A machine-learned model estimated all of the following values to approximate the stated functional; they are not calculations or measurements. Some random noise has been added.

Turning to an interstitial Cl atom attached to a vacancy whose nearest neighbours include one Sn in silicon, the ML-estimated HSE06 interstitial binding energy (relative to the existing neutral cluster and a distant neutral interstitial, positive if bound) amounts to about 2.8 eV.
As for one Ru atom in an interstitial position adjacent to a single C interstitial in litharge-type SnO, the complex binding energy (sum of the two neutral formation energies minus that of the neutral pair) with ML-estimated HSE06 comes out at 1.8 eV.
For the relaxed work of separation of the Cu(001)/TiO2-ended BaTiO3(001) (cubic perovskite structure) interface with an amount of Mg equivalent to 1/3 ML (remark: this method failed a lab check: a work of adhesion's change between two substrates), ML-estimated r2SCAN+rVV10 yields about 2.3 J/m2.
[ML-estimated r2SCAN] The interfacial dopant segregation energy for an interface between TaN and Si(111) containing Te occupying one Si site (remark: an idealized interface) is about -0.77 eV.
